* Rh2AsO6 (P42/mnm, no. 136): ML-PBEsol shear elastic modulus 102 GPa